ML estimates for real and hypothetical materials.

With ML-r2SCAN meta-GGA, we obtain for the (100) facet of V4FeCoRu2 [P21] an electron work function of 4.3 eV.

Calculations on Na2Ca6Ta4TiI6O34 [P-1] (at 300 K) with ML-r2SCAN meta-GGA yield an isotopically pure κph of 1.7 W/m·K.

Calculations on Sr3Pd on amorphous Al2O3 with ML-r2SCAN meta-GGA (remark: a learned potential made the glass; this method failed a lab check) yield an effective work function of 3.2 eV.

Calculations on the (103) facet of Cr5Mn4 [I4/mmm] with an ML model of the study of adsorption in HSE06+D4 (starting from r²SCAN+rVV10's structures) yield an adsorption energy ΔE_O calculated with HSE06+D4 of -1.9 eV.

Calculations on ErCo9Si2 [I41/amd] with ML-r2SCAN meta-GGA yield a heat of formation of -0.2 eV/atom.

Calculations on Tm on Pr's site in PrRhS3 [Pnma] with ML-HSE06 hybrid DFT (remark: further charges may be stable; 4f levels left out) yield a (+/0) defect level above the top of the valence band of 0.0 eV.

With ML-r2SCAN meta-GGA, we obtain for the (111) facet of Ni8GaP2 [P-1] an electron work function of 4.7 eV.

Calculations on Ba2ZrTeO6 [P63/m] with ML-GW (G0W0@r²SCAN) yield a predicted electronic band gap of 3.8 eV.

Calculations on sulfur dissolved at low concentration in bcc Au with ML-r2SCAN meta-GGA yield a ΔH_sol (elemental solute reference) of 1.4 eV.

Calculations on the (100) facet of Mn2Nb3Cu16MoRu [Pm] with ML-RPBE yield a ΔE_H (RPBE) of -0.4 eV.

With ML-r2SCAN meta-GGA, we obtain for NaGa5S8 [Cm] an electron effective mass m* of 0.3 m_e.

With ML-r2SCAN meta-GGA, we obtain for La6P2Se3S [C2/m] a heat of formation of -2.2 eV/atom.